junction between In0.25Ga0.75As0.75Sb0.25 and In0.9375Ga0.0625As0.1875P0.8125 grown on InP(001) by ML-HSE06+SOC (remark: this method failed a lab check) -> conduction-band offset (In0.9375Ga0.0625As0.1875P0.8125 minus In0.25Ga0.75As0.75Sb0.25) 0.06 eV